# Approximate values from a learned model

KTaO3–LaScO3 heterointerface, (001) orientation, at the in-plane lattice constant of BiIn0.75Lu0.25O3 / an ML model of a dielectric-dependent hybrid with spin–orbit coupling (remark: this method failed a lab check) / hole barrier from KTaO3 into LaScO3 0.13 eV
K0.5Ag0.5NbO3–LaGaO3 heterointerface, (001) orientation, at the in-plane lattice constant of K0.5Ag0.5NbO3 / an ML model of a dielectric-dependent hybrid with spin–orbit coupling (remark: this method failed a lab check) / hole barrier from K0.5Ag0.5NbO3 into LaGaO3 0.41 eV
Ba0.5Pb0.5SnO3/Sr0.5Ca0.5HfO3 on BaHf0.75Ti0.25O3(001) / an ML model of a dielectric-dependent hybrid with spin–orbit coupling (remark: this method failed a lab check) / hole barrier from Ba0.5Pb0.5SnO3 into Sr0.5Ca0.5HfO3 0.39 eV
Ba0.5Pb0.5HfO3–BaSnO3 heterointerface, (001) orientation, at the in-plane lattice constant of LSAT / an ML model of a dielectric-dependent hybrid with spin–orbit coupling (remark: this method failed a lab check) / hole barrier from Ba0.5Pb0.5HfO3 into BaSnO3 1.38 eV
β-Ga2O3/β-Al1.25Ga0.75O3 on β-Al0.5In0.25Ga1.25O3(−201) / an ML model of a dielectric-dependent hybrid with spin–orbit coupling (remark: this method failed a lab check) / hole barrier from β-Ga2O3 into β-Al1.25Ga0.75O3 0.26 eV
Ba0.5Pb0.5SnO3–BaTiO3 heterointerface, (001) orientation, at the in-plane lattice constant of KNbO3 / an ML model of a dielectric-dependent hybrid with spin–orbit coupling (remark: this method failed a lab check) / hole barrier from Ba0.5Pb0.5SnO3 into BaTiO3 -0.13 eV
YInO3/Y0.5Bi0.5ScO3 on LSAT(001) / an ML model of a dielectric-dependent hybrid with spin–orbit coupling (remark: this method failed a lab check) / hole barrier from YInO3 into Y0.5Bi0.5ScO3 -0.75 eV
LaAl0.5Y0.5O3–CaHfO3 heterointerface, (001) orientation, at the in-plane lattice constant of NaNbO3 / an ML model of a dielectric-dependent hybrid with spin–orbit coupling (remark: this method failed a lab check) / hole barrier from LaAl0.5Y0.5O3 into CaHfO3 0.35 eV